Estimates for ideal, clean interfaces

Calculations on P6/mmm LaZn5(11-21) on Fm-3m Rh(100) with estimated r2SCAN+rVV10 yield an interfacial work of separation of 4.21 J/m².
Calculations on the LaZn<sub>5</sub>(11-21) [P6/mmm]/SrCN<sub>2</sub>(11-20) [R-3m] interface with estimated r2SCAN+rVV10 (remark: this method failed a lab check: work of separation) yield an interfacial work of separation of 0.86 J/m².
Calculations on B-terminated HfB<sub>2</sub>(0001) (aluminium diboride type) covered by Nb(110) with estimated r2SCAN+rVV10 (remark: this method has passed no lab check, and failed one on pairs that react) yield an interfacial work of separation of 6.88 J/m².
With estimated r2SCAN+rVV10, we obtain for P4/nmm InBi(102) on I4/mcm Ta5Si3(101) an interfacial work of separation of 2.16 J/m².
Calculations on the TiW(110) [Fd-3m] [bcc (110)]/Rb<sub>2</sub>ZnCl<sub>4</sub>(010) [Pnma] interface with estimated r2SCAN+rVV10 (remark: this method failed a lab check: work of separation) yield an interfacial work of separation of 0.73 J/m².
With estimated r2SCAN+rVV10, we obtain for the Lu<sub>2</sub>Si<sub>2</sub>O<sub>7</sub>(110) [C2/m]/CdAs<sub>2</sub>O<sub>6</sub>(10-11) [P-31m] interface an interfacial work of separation of 1.14 J/m².
With estimated r2SCAN+rVV10, we obtain for the NaBr(100) [Fm-3m]/ScAlN<sub>2</sub>(110) [Pmc2<sub>1</sub>] [wurtzite (10-10)] interface an interfacial work of separation of 0.6 J/m².
With estimated r2SCAN+rVV10, we obtain for the Bi<sub>2</sub>TeO<sub>5</sub>(100) [Aem2]/WS<sub>2</sub>(0001) [P6<sub>3</sub>/mmc] interface an interfacial work of separation of 0.32 J/m².
With estimated r2SCAN+rVV10, we obtain for I4/mcm Ta5Si3(110) on Im-3m Cr(110) an interfacial work of separation of 4.08 J/m².
With estimated r2SCAN+rVV10, we obtain for Fm-3m K2SnCl6(110) on F-43m ZnSe(110) an interfacial work of separation of 0.23 J/m².
With estimated r2SCAN+rVV10, we obtain for the SrNbO<sub>3</sub>(100) [Pnma]/Sc<sub>2</sub>Te<sub>3</sub>(001) [Fddd] interface (remark: this method failed a lab check: work of separation) an interfacial work of separation of 1.71 J/m².
With estimated r2SCAN+rVV10, we obtain for the ErAuSn(110) [F-43m]/AlF<sub>3</sub>(10-14) [R-3c] interface an interfacial work of separation of 1.19 J/m².